Estimated by a model fitted to DFT

## Rb₂PtS₂(001) (Immm) covered by Cu₃VS₄(100) (P4̄3m)
surrogate r2SCAN+rVV10 results
separation work: 1.07 J m-2